ML-DFT-r2SCAN predicts that hexagonal Mg₂MnPb₂ (space group P6₃/mmc, no. 194) has a formation energy of 0.02 eV/atom.